Estimated by a model fitted to DFT

crystal	symmetry	system	method	remark	result
zinc-blende GaSb	F-43m	interstitial Li next to interstitial Li	ML-HSE06	shallow levels aren't counted	energy of the +2/0 transition above the valence band top 0.66 eV
zinc-blende GaAs	-	As_Ga-Br_As pair	ML-predicted HSE06	shallow levels aren't counted	+2/0 ionization level above the VBM 0.96 eV